a-Hf13As21Se55S11 (at.%) was studied in ML-r2SCAN (remark: a learned potential made the glass), where its static dielectric constant equals 12.5. a-(SnO2)0.857(In2O3)0.099(ZrO2)0.044 was studied in ML-r2SCAN (remark: a learned potential made the glass), where its static dielectric constant equals 15.1. a-(ZrO2)0.953(Al2O3)0.047 was studied in ML-r2SCAN (remark: a learned potential made the glass), where its static dielectric constant equals 22.9. amorphous W37Zn33Si30 oxide was studied in ML-r2SCAN (remark: a learned potential made the glass), where its static dielectric constant equals 8.1. Within ML-r2SCAN, amorphous Si77Al23 oxynitride with 9% N (remark: a learned potential made the glass) is found to have a static dielectric constant of 4.81. a-(In2O3)0.261(Sc2O3)0.231(SnO2)0.299(SiO2)0.209 was studied in ML-r2SCAN (remark: a learned potential made the glass), where its static dielectric constant equals 14.8. a-(In2O3)0.471(WO3)0.265(MgO)0.265 was studied in ML-r2SCAN (remark: a learned potential made the glass), where its static dielectric constant equals 16.2. Within ML-r2SCAN, a-La60N20Si20 (density 2.115 g/cm³) (remark: a learned potential made the glass) is found to have a static dielectric constant of 20.3.